crystal & space group & case & functional & energy of formation [eV] \\
\hline
CaRhIn2 & Pnma & neutral In vacancy, In-rich & ML-r²SCAN & 1.9 \\